crystal  method  remark  work of adhesion W<sub>ad</sub> for rigid separation [J/m2]
crystalline TaAlN2 on amorphous ZrO2 with 7 O/nm² between them  ML-r2SCAN  a learned potential made the glass  4.97
crystalline Bi<sub>3</sub>TaN<sub>4</sub>/Al<sub>2</sub>O<sub>3</sub> stack, interfacial oxygen 4.5 nm⁻²  ML-r2SCAN  a learned potential made the glass  2.66